Estimated by a model fitted to DFT

According to estimated HSE06, the nearest-neighbour configuration of an interstitial Li atom and Na at an interstitial site in m-HfO2 (remark: shallow levels aren't counted) has a +2/0 level relative to the VBM of 5.06 eV.